Rb$_{4}$CuNiP$_{2}$ (space group C2/m, #12) | ML-r²SCAN+rVV10 shifted to the HSE06 gap | threshold energy for direct absorption of 1 per micrometer: 1.7 eV
Si26H20Cl2O2S4 (space group P-1) | ML-r²SCAN+rVV10 shifted to the HSE06 gap | threshold energy for direct absorption of 1 per micrometer: 2.2 eV
Cs2HfCl4F2 (space group I4/mmm) | ML-r²SCAN+rVV10 shifted to the HSE06 gap | threshold energy for direct absorption of 1 per micrometer: 6.1 eV
Ir$_{2}$S$_{3}$ (space group Pbcn, #60) | ML-r²SCAN+rVV10 shifted to the HSE06 gap | threshold energy for direct absorption of 1 per micrometer: 2.0 eV
B$_{16}$H$_{12}$N$_{2}$ (space group P2$_{1}$/c, #14) | ML-r²SCAN+rVV10 shifted to the HSE06 gap | threshold energy for direct absorption of 1 per micrometer: 5.4 eV
LiGaCl2Br2 (space group P1) | ML-r²SCAN+rVV10 shifted to the HSE06 gap | threshold energy for direct absorption of 1 per micrometer: 5.4 eV
LaVS4 (space group I41/acd) | ML-r²SCAN+rVV10 shifted to the HSE06 gap | threshold energy for direct absorption of 1 per micrometer: 2.3 eV
Ra3MoW2O3F12 (space group P-1) | ML-r²SCAN+U shifted to the HSE06 gap | threshold energy for direct absorption of 1 per micrometer: 1.6 eV
Rb2CsRh3F12 (space group R-3m) | ML-r²SCAN shifted to the HSE06 gap | threshold energy for direct absorption of 1 per micrometer: 3.3 eV
Rb$_{4}$Ca$_{3}$Cr$_{3}$AuO$_{12}$ (space group R3m, #160) | ML-r²SCAN+U shifted to the HSE06 gap | threshold energy for direct absorption of 1 per micrometer: 2.5 eV
Ni$_{2}$CrSbO$_{6}$ (space group P2$_{1}$/c, #14) | ML-r²SCAN+U shifted to the HSE06 gap | threshold energy for direct absorption of 1 per micrometer: 4.0 eV
Hg(AsF$_{6}$)Cl (space group C2, #5) | ML-r²SCAN shifted to the HSE06 gap | threshold energy for direct absorption of 1 per micrometer: 3.9 eV
SrPdSe$_{2}$ (space group Cmcm, #63) | ML-r²SCAN+rVV10 shifted to the HSE06 gap | threshold energy for direct absorption of 1 per micrometer: 1.5 eV
C$_{8}$H$_{8}$Cl$_{2}$O$_{4}$S (space group P-1, #2) | ML-r²SCAN+rVV10 shifted to the HSE06 gap | threshold energy for direct absorption of 1 per micrometer: 4.1 eV
SrPt(AsO$_{4}$)$_{2}$ (space group C2/c, #15) | ML-r²SCAN shifted to the HSE06 gap | threshold energy for direct absorption of 1 per micrometer: 3.9 eV
Li$_{2}$ZnMn$_{3}$O$_{8}$ (space group P4$_{3}$32, #212) | ML-r²SCAN+U shifted to the HSE06 gap | threshold energy for direct absorption of 1 per micrometer: 3.8 eV
B2Br4 (space group Pbca) | ML-r²SCAN+rVV10 shifted to the HSE06 gap | threshold energy for direct absorption of 1 per micrometer: 4.3 eV
MnSn2I6 (space group C2/m) | ML-r²SCAN+U+rVV10 shifted to the HSE06 gap | threshold energy for direct absorption of 1 per micrometer: 3.0 eV
CaYNiF$_{7}$ (space group P2$_{1}$/m, #11) | ML-r²SCAN+U shifted to the HSE06 gap | threshold energy for direct absorption of 1 per micrometer: 7.0 eV
Al$_{5}$In$_{10}$Sb$_{9}$P$_{6}$ (space group I-4m2, #119) | ML-r²SCAN+rVV10 shifted to the HSE06 gap | threshold energy for direct absorption of 1 per micrometer: 1.1 eV
BaCdO$_{2}$ (space group P3$_{2}$21, #154) | ML-r²SCAN shifted to the HSE06 gap + SOC | threshold energy for direct absorption of 1 per micrometer: 3.0 eV
Sr$_{2}$La$_{3}$P$_{3}$C$_{8}$N$_{4}$ (space group P2$_{1}$, #4) | ML-r²SCAN shifted to the HSE06 gap | threshold energy for direct absorption of 1 per micrometer: 2.1 eV
Rb2TiOCl5 (space group I4mm) | ML-r²SCAN+U+rVV10 shifted to the HSE06 gap | threshold energy for direct absorption of 1 per micrometer: 3.5 eV
ordered Cs$_{0.5}$K$_{0.5}$SbClF$_{3}$ (space group P-1, #2) | ML-r²SCAN shifted to the HSE06 gap | threshold energy for direct absorption of 1 per micrometer: 5.3 eV
IrSiAs3 (space group Pc) | ML-r²SCAN shifted to the HSE06 gap | threshold energy for direct absorption of 1 per micrometer: 1.6 eV
Ca$_{7}$MgPd$_{8}$O$_{24}$ (space group P6$_{3}$mc, #186) | ML-r²SCAN shifted to the HSE06 gap | threshold energy for direct absorption of 1 per micrometer: 3.1 eV
ordered YIrBr$_{1.5}$Cl$_{4.5}$ (space group Pnma, #62) | ML-r²SCAN+rVV10 shifted to the HSE06 gap | threshold energy for direct absorption of 1 per micrometer: 3.3 eV
CsCa$_{7}$W$_{8}$O$_{31}$F (space group P1, #1) | ML-r²SCAN shifted to the HSE06 gap | threshold energy for direct absorption of 1 per micrometer: 5.6 eV
Ba$_{4}$NiCrO$_{8}$ (space group Cmmm, #65) | ML-r²SCAN+U shifted to the HSE06 gap | threshold energy for direct absorption of 1 per micrometer: 1.7 eV
BaCaPCl (space group R3m, #160) | ML-r²SCAN+rVV10 shifted to the HSE06 gap | threshold energy for direct absorption of 1 per micrometer: 2.2 eV
ScAsSe$_{3}$ (space group P2$_{1}$, #4) | ML-r²SCAN+rVV10 shifted to the HSE06 gap | threshold energy for direct absorption of 1 per micrometer: 1.6 eV
FrCs3(NO3)4 (space group R32) | ML-r²SCAN shifted to the HSE06 gap | threshold energy for direct absorption of 1 per micrometer: 5.7 eV